Machine-learning estimates for real and hypothetical materials (not simulated directly).

ML-r2SCAN+rVV10 shifted to the HSE06 gap gives K4Rb4NaCd3Cl15 (C2/m) a static refractive index n(0) of 1.64.
ML-r2SCAN+rVV10 gives Cs2PSe5 (P-1) a m_dh* of 3.12 m₀.
ML-r2SCAN predicts that Ti8Al16Ga6Ir7Pt (I-4) has an interband ε_2 at 2 eV of 22.9.
ML-r2SCAN predicts that Ba2InGe3 (Cm) has a N(E_F) including spin-orbit coupling of 0.397 per eV per atom.
ML-r2SCAN+U shifted to the HSE06 gap gives YbCoGaO4 (R3m) an Abbe number V_d of 18.5.
ML-r2SCAN+rVV10 gives RbPaBrCl4 (C2/m) an estimated minimum direct band gap of 1.10 eV.
ML-r2SCAN+rVV10 shifted to the HSE06 gap gives NaPuF4 (P2/c) a static refractive index n(0) of 1.540.
ML-r2SCAN predicts that AcPtAl (Pnma) has an optical reflectivity R at 550 nm of 51.7 %.
ML-r2SCAN+rVV10 gives CaWSe4 (I41/a) an estimated minimum vertical band gap in the presence of SOC of 1.15 eV.
ML-r2SCAN+rVV10 shifted to the HSE06 gap predicts that Mn3GeBi6S13 (I4/mmm) has an E_onset (direct absorption, α = 1/μm) of 1.48 eV.
ML-r2SCAN+rVV10 gives a SnO2(100)/Sr2Ta2O7(010) stack, coincidence cell 2 an interface dipole potential step ΔV of 0.57 eV.
ML-r2SCAN+rVV10 predicts that amorphous 31.6In2O3-38.2SnO2-30.3HfO2 (mol%) (remark: a learned potential made the glass) has an average bond length of 2.118 angstrom.
ML-r2SCAN gives Ba3Ca7Ga4 (C2/m) a lowest bulk plasmon energy of 9.8 eV.
ML-r2SCAN predicts that BaPd2Al5 (Immm) has a ⟨ε_2^inter⟩ (800–2500 nm) of 32.8.
ML-r2SCAN+rVV10 gives MnNi5 (P6/mmm) a Young modulus of 253 GPa.
ML-r2SCAN predicts that CaMn2Si2C (P4/mmm) has a lowest Drude plasma frequency of 2.47 eV.
ML-r2SCAN+U gives BaMnMo2O8 (R-3) a logarithmic derivative of the magnetic moment with respect to volume of 0.01.
ML-r2SCAN gives NbCoIn (Pnma) a magnetic polarization J of 0.005 T.
ML-r2SCAN gives YScMg4 (Immm) an interband ε_2 at 1.25 eV of 20.5.
ML-r2SCAN gives GdGa2 (Fd-3m) a longitudinal wave velocity of 4.37 km s⁻¹.
ML-r2SCAN+U shifted to the HSE06 gap gives Sr2CoGaO5 (I-42m) a RI at 589 nm (along c) of 2.07.
ML-r2SCAN predicts that In2CuSn2 (C2/m) has an elastic stiffness C13 of 43 GPa.
ML-r2SCAN+U gives SrCuFeO3 (P21/m) (at 300 K) a median free path ℓ of the phonons that carry heat of 31.8 nm.
ML-r2SCAN+rVV10 predicts that SrMn (P63/mmc) has an optical absorption per unit volume of a small spherical particle in water between 700 and 1350 nm of 8.6 μm²/μm³.
ML-r2SCAN predicts that BaRhPtGa2 (I-4m2) has a worst-axis ρ_0λ of 24.8 ×10⁻¹⁶ Ω m².
ML-r2SCAN predicts that Hg3Zn(OH)6Cl2 (R-3m) (at T = 300 K) has a median free path ℓ of the phonons that carry heat of 19.1 nm.
ML-r2SCAN gives Nb3S4 (P6/mmm) an E_coh of 5.64 eV/atom.
ML-r2SCAN gives RaSc2Os (R-3m) an elastic stiffness C44 of 7.1 GPa.
ML-r2SCAN predicts that BaBeTh2N4 (Cmcm) has an electron effective mass along the c axis of 1.03 m₀.
ML-r2SCAN gives La3PdAu2 (Cmmm) an optical absorption per unit volume of a small spherical particle in water between 400 and 700 nm of 25.7 μm²/μm³.
ML-r2SCAN+rVV10 with HSE06 band edges gives the point defect V_Hg in HgCd3Se4 (I-42m) (in the growth regime where the defect forms most readily) (remark: further charges may be stable) a formation energy at the VBM for charge state -1 of 2.46 eV.
ML-HSE06 predicts that the point defect C_O in CaNb2O4 (Pbcm) (remark: further charges may be stable) has an E_c − ε(0/-) of 1.65 eV.